Neural-network predictions (not calculations):

WS2 monolayer contacted by Nb2CS2; ML-r2SCAN+rVV10; work of adhesion W_adh for rigid separation 0.3 J/m^2
monolayer WSSe (Se side down) on PtTe2; ML-r2SCAN+rVV10; work of adhesion W_adh for rigid separation 0.3 J/m^2
PbI2 monolayer contacted by Os(10-10); ML-r2SCAN+rVV10; work of adhesion W_adh for rigid separation 0.8 J/m^2
SnS monolayer contacted by HfSiS; ML-r2SCAN+rVV10; work of adhesion W_adh for rigid separation 0.3 J/m^2
α-In2Se3 monolayer (tetrahedral In down) contacted by Ir(111); ML-r2SCAN+rVV10; work of adhesion W_adh for rigid separation 0.9 J/m^2
GaSe monolayer contacted by ZrN(100); ML-r2SCAN+rVV10; work of adhesion W_adh for rigid separation 1.2 J/m^2
PbI2 monolayer contacted by Mg(10-10); ML-r2SCAN+rVV10; work of adhesion W_adh for rigid separation 0.2 J/m^2
MoSi2N4 monolayer contacted by Ta(111); ML-r2SCAN+rVV10; work of adhesion W_adh for rigid separation 0.6 J/m^2
monolayer SnO on NiSi2(111); ML-r2SCAN+rVV10; work of adhesion W_adh for rigid separation 0.9 J/m^2
SnSe monolayer contacted by NiAl(110); ML-r2SCAN+rVV10; work of adhesion W_adh for rigid separation 1.2 J/m^2
monolayer GaSe on Co(0001); ML-r2SCAN+rVV10; work of adhesion W_adh for rigid separation 0.8 J/m^2
arsenene monolayer contacted by Mo(111); ML-r2SCAN+rVV10; work of adhesion W_adh for rigid separation 4.4 J/m^2